Q: What does ML-r2SCAN meta-GGA give for Zr5MnBi3 (P63/mcm)?
A: The plasma frequency is 2.4 eV.

Q: What does ML-r2SCAN+rVV10 with HSE06 band edges give for P63/mmc Hf(10-10) on P21/m Bi2Al4Te9(100) (remark: this method failed a lab check)?
A: The electron barrier is 0.4 eV.